# ML estimates (not calculations)

We ran ML-r2SCAN+rVV10 on Bi$_2$Te$_3$ [C2/m] and found that its static dielectric constant κ is 65.

We ran ML-r2SCAN meta-GGA on Mg4B6O12S [I-43m] and found that its static dielectric constant κ is 7.